1. lithium manganese titanium oxide Li₄MnTiO₆ (space group Cmcm): ML-HSE06 optical permittivity ε_opt 4.46
2. Sc₂AuZn₃ intermetallic (space group Fmmm): ML-r2SCAN plasma energy 4.56 eV
3. oxygen in aluminum at 550 K: ML-r2SCAN grain boundary segregation free energy -0.33 eV
4. crystalline Ti₃MoC₄ gate on amorphous hafnium silicate: ML-r2SCAN (remark: a learned potential made the glass) unrelaxed W_ad 0.87 J/m^2